This document contains no calculations or measurements, only machine-learned estimates of what each named method would give. Some random noise has been added.

Property: interfacial work of separation; system: Sb(0001) on Ta-ended Ta2N(0001) (ε-Fe2N structure) with C impurities at 4.1e14 cm⁻² between them (remark: this method has passed no lab check, and failed one on pairs that react); estimated r2SCAN+rVV10 value: about 1.7 J/m².
The impurity-modified work of separation obtained with estimated r2SCAN+rVV10 for Y(0001) deposited over an amount of Si equivalent to 0.62 ML on Mo-ended Mo2B(001) (CuAl2 structure) (remark: this method has passed no lab check, and failed one on pairs that react) is 3.8 J/m².
In the estimated r2SCAN+rVV10 description of Sb(0001) on NiSi(111) (MnP structure) with Mg at 0.86 monolayer coverage trapped beneath the film (remark: this method has passed no lab check, and failed one on pairs that react), the relaxed separation work is 1.54 J/m².
Result for an overlayer of Cu(001) on baddeleyite-type ZrO2(-111) with B at 1/4 monolayer coverage at the buried interface (remark: not checked against measurements), estimated r2SCAN level, work of separation after relaxation: 1.05 J/m².
In the case of the Pt(111)/Pt-ended PtCoO2(0001) (delafossite structure) interface with S at a dose of 6.3e14 cm^-2 (remark: not checked against measurements), the separation energy per unit area (after relaxation, impurity kept on the side that minimizes the energy) from estimated r2SCAN is 1.37 J/m².
Estimated r2SCAN+rVV10 relaxed separation work (lower of the values for leaving the impurity on the film or on the substrate) for a layer of Cu(111) on a substrate of N-ended tungsten carbide-type TaN(0001) with 11.5 atoms/nm² of C sandwiched between them (remark: this method has passed no lab check, and failed one on pairs that react): about 2.54 J/m².
As for the TiN(001)/Hf-ended orthorhombic perovskite-type SrHfO3(101) interface with P impurities at 9.0e14 cm⁻² (remark: not checked against measurements), the relaxed work of separation (cost per unit area of detaching the film, with the impurity on the more favourable face) with estimated r2SCAN comes out at about 0.3 J/m2.
Q: What is the estimated r2SCAN+rVV10 interfacial work of separation (both surfaces relaxed, impurity retained by the one that binds it more strongly) for an overlayer of Co(0001) on N-ended MoN(11-20) (δ-MoN structure) with 1.3e15 atoms/cm² of Cl at the buried interface (remark: this method has passed no lab check, and failed one on pairs that react)? A: 1.3 J/m2.
Applied to the Ag(001)/TaSi2(11-21) (C40 structure) interface after the addition of C at a coverage of 0.80 ML (remark: not checked against measurements), estimated r2SCAN gives the interfacial work of separation (both surfaces relaxed, impurity retained by the one that binds it more strongly) as 0.97 J/m2.
